crystal; space group; functional; mean electron mass [m_e]
CrSbF6; C2; ML-r²SCAN+U+rVV10; 3.2